Machine-learning estimates, not calculations

ML-r2SCAN+rVV10 gives a TbMg(110) [Pm-3m]/Nb₂C(100) [Pnma] junction a work of separation of 2.86 J/m².
ML-r2SCAN+rVV10 predicts that a TaB₂(10-11) [P6/mmm]/GeTe(110) [Fm-3m] junction (remark: this method failed a lab check: work of separation) has a work of separation of 1.33 J/m².
ML-r2SCAN+rVV10 predicts that an YB₁₂(111) [Fm-3m]/Li₂Te(111) [Fm-3m] junction (remark: this method failed a lab check: work of separation) has a work of separation of 0.8 J/m².
ML-r2SCAN+rVV10 predicts that a NbRu(101) [P4/mmm]/RbCl(100) [Fm-3m] junction (remark: this method failed a lab check: work of separation) has a work of separation of 0.68 J/m².
ML-r2SCAN+rVV10 gives a Co₂B(211) [I4/mcm]/SiO₂(10-10) [P3₂21] junction (remark: this method failed a lab check: work of separation) a work of separation of 2.46 J/m².
ML-r2SCAN+rVV10 predicts that a CoPt(100) [P4/mmm]/InSe(0001) [R3m] junction (remark: this method failed a lab check: work of separation) has a work of separation of 1.12 J/m².
ML-r2SCAN+rVV10 predicts that R-3 MgPdF6(01-12) on R-3 CaSnO3(0001) has a work of separation of 0.82 J/m².
ML-r2SCAN+rVV10 predicts that a Ge(100) [Fd-3m]/K₂PtCl₄(111) [P4/mmm] junction has a work of separation of 0.41 J/m².
ML-r2SCAN+rVV10 gives a Cu₂ZnGeTe₄(100) [I-4]/ZnAl₂Te₄(100) [I-4] junction a work of separation of 1.65 J/m².
ML-r2SCAN+rVV10 predicts that a Ti₂AlC(0001) [P6₃/mmc]/NiSi₃P₄(102) [I-42m] junction (remark: this method failed a lab check: work of separation) has a work of separation of 3.71 J/m².
ML-r2SCAN+rVV10 predicts that a ZnFe₂O₄(111) [Fd-3m]/InGaO₃(0001) [P6₃/mmc] junction has a work of separation of 1.82 J/m².
ML-r2SCAN+rVV10 predicts that a CaCl₂(100) [Pnnm]/CaTa₄O₁₁(10-12) [P6₃22] junction has a work of separation of 0.96 J/m².
ML-r2SCAN+rVV10 predicts that an Al(110) [Fm-3m]/MnAl(001) [P4/mmm] junction has a work of separation of 3.28 J/m².
ML-r2SCAN+rVV10 gives an YIr₂(100) [Fd-3m]/BeS(100) [F-43m] junction (remark: this method failed a lab check: work of separation) a work of separation of 2.04 J/m².
ML-r2SCAN+rVV10 gives an Ag(111) [Fm-3m]/InF₃(10-14) [R-3c] junction (remark: this method failed a lab check: work of separation) a work of separation of 0.77 J/m².
ML-r2SCAN+rVV10 predicts that a V₃B₄(001) [Immm]/Pd₂B(110) [Pnnm] junction has a work of separation of 3.55 J/m².
ML-r2SCAN+rVV10 predicts that P-3m1 TiSe2(0001) on R-3m RbYS2(0001) (remark: this method failed a lab check: work of separation) has a work of separation of 0.28 J/m².
ML-r2SCAN+rVV10 predicts that P63/mmc Ti(10-11) on Pm-3m TiRe(100) has a work of separation of 6.48 J/m².
ML-r2SCAN+rVV10 predicts that a Pd₂₀Te₇(11-20) [R-3]/Lu₂Si₂O₇(110) [C2/m] junction (remark: this method failed a lab check: work of separation) has a work of separation of 0.78 J/m².
ML-r2SCAN+rVV10 gives a TeO₂(110) [P4₁2₁2]/Ho₂O₂Se(0001) [P-3m1] junction a work of separation of 0.81 J/m².
ML-r2SCAN+rVV10 predicts that a Mo(111) [Im-3m]/GaSe(0001) [P-6m2] junction (remark: this method failed a lab check: work of separation) has a work of separation of 1.24 J/m².
ML-r2SCAN+rVV10 gives an Y₃Ge₅(010) [Fdd2]/LaRhO₃(110) [Pnma] junction (remark: this method failed a lab check: work of separation) a work of separation of 3.02 J/m².
ML-r2SCAN+rVV10 gives a Pt₂Si₃(10-10) [P6₃/mmc]/CaMg₂Sb₂(0001) [P-3m1] junction (remark: this method failed a lab check: work of separation) a work of separation of 0.99 J/m².
ML-r2SCAN+rVV10 predicts that an YSb(100) [Fm-3m]/SrSn₂As₂(0001) [R-3m] junction has a work of separation of 0.47 J/m².
ML-r2SCAN+rVV10 predicts that a ZrC(100) [Fm-3m]/Nb₃Sn(100) [Pm-3n] junction has a work of separation of 2.91 J/m².
ML-r2SCAN+rVV10 predicts that Fm-3m Fe3Al(110) on Pmc21 ScAlN2(110) [wurtzite (10-10)] (remark: this method failed a lab check: work of separation) has a work of separation of 2.3 J/m².
ML-r2SCAN+rVV10 predicts that Pnma NiSi(001) on P-421c Pd4S(001) has a work of separation of 4.17 J/m².
ML-r2SCAN+rVV10 gives a LuRh₂(110) [Fd-3m]/GdAlO₃(001) [Pnma] junction (remark: this method failed a lab check: work of separation) a work of separation of 2.21 J/m².
ML-r2SCAN+rVV10 gives a TaN(100) [Fm-3m]/Rb₂Te(111) [Fm-3m] junction (remark: this method failed a lab check: work of separation) a work of separation of 0.26 J/m².
ML-r2SCAN+rVV10 predicts that an Al₂O₃(0001) [R-3c]/Na₂S(111) [Fm-3m] junction has a work of separation of 2.12 J/m².
ML-r2SCAN+rVV10 gives a LaOBr(001) [P4/nmm]/InF₃(11-20) [R-3c] junction a work of separation of 0.79 J/m².
ML-r2SCAN+rVV10 predicts that R-3 ZnGeO3(0001) on P3121 AlPO4(0001) has a work of separation of 1.92 J/m².